| compound | space group | method | result |
|---|---|---|---|
| Rb2P3 (rubidium phosphide) | Fmmm | ML-HSE06 | high-frequency dielectric constant 4.47 |
| ZnBr2 (zinc bromide) | I-42d | ML-r2SCAN and r2SCAN+rVV10 | high-frequency dielectric constant 3.51 |
| BaGdLiTe3 (barium gadolinium lithium telluride) | Cmcm | ML-HSE06 | high-frequency dielectric constant 6.64 |
| double perovskite Sr2ZnMoO6 | I4/m | ML-r2SCAN | ε_elec from r2SCAN 4.87 |
| MgNd2CrO6 (magnesium neodymium chromium oxide) | P1 | ML-r2SCAN+U and HSE06 | high-frequency dielectric constant 4.68 |
| Rb3ScV3WO9 | P-1 | ML-HSE06, on the structure from r2SCAN+U+rVV10 | high-frequency dielectric constant 4.39 |
| CaEu2TeO6 | R-3 | ML-r2SCAN | high-frequency dielectric constant 4.77 |
| Pd2GeS4 | Pnma | ML-r2SCAN and HSE06 | high-frequency dielectric constant 7.71 |
| Ag3Be2B3Te8 | Pc | ML-r2SCAN | ε_elec from r2SCAN 8.7 |
| BaCaLaSbO6 | P-1 | ML-HSE06 | high-frequency dielectric constant 3.71 |
| Y2C2O4 | P2_1/c | ML-r2SCAN | high-frequency dielectric constant 4.08 |
| C13H10N2O4 | P-1 | ML-r2SCAN | high-frequency dielectric constant 3.19 |